formula	symmetry	system	theory	remark	result
Cs3Al4Cl9F6	P4/m	at 300 K	ML-r²SCAN	-	lattice thermal conductivity κ_pure of isotopically pure material 0.60 W m⁻¹ K⁻¹
PdSb/Si(001) Schottky contact, with Er segregation	-	-	ML-r²SCAN with HSE06 band edges	this method failed a lab check; 4f levels left out	n-type SBH 0.43 eV